About these data: all values are estimated by a machine-learned model of the named method and are neither calculated nor measured. Some random noise has been added.

Our surrogate r2SCAN estimate of the minimum segregation energy (interface minus semiconductor interior, at the most favourable site) for the B interstitial at the interface between GdSi2 and Si(001) (remark: an idealized interface) is -4.2 eV.
We consider Tl(0001) in contact with OsB2(110) (ruthenium diboride structure) across an interface containing a sheet density of 7.5e14 Cl atoms per cm² (remark: not checked against measurements), for which the surrogate r2SCAN relaxed separation work (lower of the values for leaving the impurity on the film or on the substrate) is 0.07 J/m2.
Entry for one Mg atom in place of a host In atom and one Ni atom in an interstitial position on neighbouring sites in InP (remark: all defects neutral): surrogate HSE06 defect-defect binding energy = 1.4 eV.
System: Cu at an interstitial site at the buried interface of CrGe-covered Si(111) (remark: an idealized interface); functional: surrogate r2SCAN; minimum segregation energy (interface minus semiconductor interior, at the most favourable site): -1.01 eV.
In the case of Bi occupying one Si site at the plane of contact between CaGe and Si(001) (remark: an idealized interface), the minimum segregation energy (interface minus semiconductor interior, at the most favourable site) from surrogate r2SCAN is about -2.05 eV.
Here the interfacial segregation energy for one S atom in an interstitial position where Ca (fcc) meets Si(111) (remark: an idealized interface) is given by surrogate r2SCAN as -4.7 eV.
The table lists the surrogate HSE06 total complex binding energy (summed formation energies of the neutral constituents minus that of the neutral cluster) for a dopant-vacancy complex of composition Mg2S2V in Ge as 6.2 eV.
We report the surrogate r2SCAN+rVV10 work of separation for Ti-ended Mn5Si3-type Ti5Si3(10-11) coated with TiAl(101), with H at an areal density of 6.6 nm^-2 at the boundary (remark: this method has passed no lab check, and failed one on pairs that react) as about 2.9 J/m2.
If surrogate r2SCAN is used for C on a host lattice site where Hf5Ge3 (Mn5Si3 type) meets Si(110) (remark: an idealized interface), the resulting solute segregation energy (energy with the dopant at its preferred interface site less that with it in the semiconductor) is -2.2 eV.
